Surrogate-model predictions

HfO2 [P21/c], Cr migration by the interstitial mechanism, monoclinic, charge +1 by ML-r²SCAN -> migration barrier 2.9 eV
SiC [#216], v_C-mediated O_C diffusion, 3C, charge state -2 by ML-estimated HSE06 -> migration barrier 3.88 eV